Neural-network predictions (not calculations):

[ML-r²SCAN] HfZr2O6(011) (Pbca, no. 61): VBM depth below vacuum = 6.7 eV
[ML-r²SCAN] SnTe (tin monotelluride) (P2_13, no. 198), (110) surface: VBM depth below vacuum = 4.8 eV
[ML-r²SCAN+U] Ni2GaO2(CoO3) (Pbam, no. 55), (201) surface: VBM depth below vacuum = 5.3 eV
[ML-r²SCAN+rVV10] Be3As2 (beryllium arsenide) (Ia-3, no. 206), (111) surface: VBM depth below vacuum = 4.7 eV
[ML-r²SCAN+rVV10] ZnGa2S4 (zinc gallium sulfide) (I-4, no. 82), (110) surface: VBM depth below vacuum = 6.4 eV
[ML-r²SCAN] CaCoF5(10-2) (P2_1/c, no. 14): VBM depth below vacuum = 7.8 eV
[ML-r²SCAN+rVV10] RbBeSbS3(111) (P2_1/c, no. 14): VBM depth below vacuum = 5.0 eV
[ML-r²SCAN+rVV10] BeO (beryllia) (P6_3mc, no. 186), (11-20) surface: VBM depth below vacuum = 7.6 eV